These calculated values have been blurred a little, so none is exact

[approximate HSE06] α-Al2O3, 1NN complex of Mg at a site normally held by Al with Mg substituting for Al: binding energy (positive if they attract) (Mg_Al(0) + Mg_Al(0) → Mg_Al–Mg_Al(0)) = -0.09 eV
[approximate HSE06] Hf0.5Zr0.5O2 in hafnia's polar orthorhombic form, with Hf and Zr in alternate (001) planes, Ga on Hf's site next to Mg on Hf's site (remark: the host may rearrange around Ga_Hf–Mg_Hf(-1); the host may rearrange around Mg_Hf(0)): complex binding energy, Ga_Hf(-1) + Mg_Hf(0) → Ga_Hf–Mg_Hf(-1) = 0.54 eV
[approximate HSE06] 4H-SiC, nearest-neighbor pair of a vacant silicon site and a fluorine atom occupying a carbon site (remark: v_Si(-4) may not be converged; v_Si can rearrange into a lower defect): pair binding energy for a Fermi level at the conduction band's bottom = 4.16 eV
[approximate HSE06] HfSiO4 (I41/amd), Ar(i) [0], zircon-type: energy barrier for diffusion (excluding formation) (along [0 0 1]) = 0.49 eV
[approximate HSE06] monoclinic HfO2, single H interstitial adjacent to one H atom in an interstitial position: pair binding energy at total charge -2 = -0.06 eV
[approximate HSE06] rutile GeO2, As at a site normally held by Ge directly beside an interstitial H atom: binding energy for As_Ge(+1) + H_i(+1) → As_Ge–H_i(+2) = -0.79 eV
[approximate r2SCAN] Si3N4 (P63/m), migration of interstitial Au, β-phase, charge -1: migration barrier (along [0 0 1]) = 0.16 eV
[approximate HSE06] ZnSe (F-43m), Ag on interstitial sites [+1], zinc-blende: migration barrier (in all three dimensions) = 0.07 eV
[approximate HSE06] BAs (F-43m), Cl_i in the -1 charge state, zinc-blende: migration barrier (in all three dimensions) = 1.9 eV
[approximate HSE06] beta-Ga2O3, S atom occupying an O site paired with Zr replacing a Ga atom: charge transition level (+3/+1) below the conduction band minimum = 2.24 eV
[approximate HSE06] B4 ZnO, Si at a Zn site paired with an O vacancy: binding energy associated with Si_Zn(+2) + v_O(0) → Si_Zn–v_O(+2) = -1.21 eV
[approximate HSE06] bulk hexagonal BN, single C atom replacing N as a nearest neighbour of B on the N sublattice (remark: B_N–C_N(-3) may not be converged): complex binding energy, B_N(-2) + C_N(-1) → B_N–C_N(-3) = -1.77 eV
[approximate r2SCAN] tetragonal SrTiO3, mobile interstitial Na in the +1 charge state: diffusion barrier (in all three dimensions) = 1 eV
[approximate HSE06] orthorhombic Si2N2O, nearest-neighbour configuration of substitutional Al on the Si site and N on the O sublattice: CBM-referenced depth of ε(0/-1) = 4.89 eV
[approximate HSE06] diamond, P_C substitution next to silicon substituting for carbon (remark: the host may rearrange around P_C–Si_C(-3)): complex binding energy, P_C(0) + Si_C(0) + 3 e⁻ → P_C–Si_C(-3) = -0.68 eV
[approximate HSE06] monoclinic ZrO2, complex of C on the O site and a N atom occupying an O site (remark: a level of C_O–N_O may be missing): binding energy (positive if they attract) (C_O(+2) + N_O(-1) → C_O–N_O(+1)) = 2.36 eV